# Predictions of a model fitted to DFT for known or invented materials

compound; space group; functional; remark; result
Sr2Al4AuSn3; P-4m2; ML-DFT (r2SCAN); -; density 5.61 g/cm³
TbSnO3Cl; C2/m, #12; ML-hybrid DFT (HSE06); 4f levels left out; estimated least direct gap 4.93 eV